Output of a DFT surrogate for materials that may not exist (not first-principles results):

Task: estimate the ML-r2SCAN result for W<sub>3</sub>Hf/HfSiO<sub>4</sub> (remark: a learned potential made the glass).
Answer: work of separation W<sub>sep</sub> without relaxation 2.3 J/m^2

Q: What does ML-r2SCAN give for AgAu<sub>5</sub>(10-11) (P-62m)?
A: The work function is 4.9 eV.

Q: What does ML-r²SCAN+rVV10 give for the Au(110)–1L BiOBr interface?
A: The ideal work of separation (unrelaxed) is 0.5 J/m^2.

Q: What does ML-r2SCAN give for Si–Al–Sc–Ti–O–N glass (12.3 at.% Si, 11.9 at.% Al, 11.9 at.% Sc, 3.6 at.% Ti, 45.1 at.% O and 15 at.% N) (remark: a learned potential made the glass)?
A: The formation energy is -2.7 eV/atom.